# Estimates from a network trained on simulations for known or invented materials

melt-quenched amorphous Ni70Zr17Al13 was studied in ML-DFT-r2SCAN (remark: a learned potential made the glass), where its ⟨CN⟩ equals 12.

Within ML-r2SCAN+rVV10, glassy Zn17C29N41H13 (2.895 g/cm3) (remark: a learned potential made the glass; the potential biases the coordination) is found to have a ⟨CN⟩ of 4.

Within ML-r2SCAN+rVV10, glassy Ga11Si24Se65 (remark: a learned potential made the glass) is found to have a ⟨CN⟩ of 3.

glassy B43H57 (at.%, 2.215 g/cm3) was studied in ML-r2SCAN+rVV10 (remark: a learned potential made the glass; the potential biases the coordination), where its ⟨CN⟩ equals 6.

Within ML-r2SCAN+rVV10, glassy Ba21Sb21Se58 (remark: a learned potential made the glass) is found to have a ⟨CN⟩ of 4.

Within ML-r2SCAN+rVV10, amorphous C75Si19N6 at 2.225 g/cm³ (remark: a learned potential made the glass; the potential biases the coordination) is found to have a ⟨CN⟩ of 3.

Within ML-DFT-r2SCAN, amorphous W88Ta8Ge4 (remark: a learned potential made the glass) is found to have a ⟨CN⟩ of 13.

amorphous Co74B23Zr3 was studied in ML-DFT-r2SCAN (remark: a learned potential made the glass), where its ⟨CN⟩ equals 12.

Within ML-DFT-r2SCAN, melt-quenched amorphous Zr33Ti28Co15Si24 (remark: a learned potential made the glass) is found to have a ⟨CN⟩ of 12.

Within ML-r2SCAN+rVV10, glassy In17Ge11Te45S27 (remark: a learned potential made the glass) is found to have a ⟨CN⟩ of 3.

amorphous Co38Fe33P29 was studied in ML-DFT-r2SCAN (remark: a learned potential made the glass), where its ⟨CN⟩ equals 12.

Within ML-r2SCAN+rVV10, glassy In15Ge24As42P19 (remark: a learned potential made the glass) is found to have a ⟨CN⟩ of 4.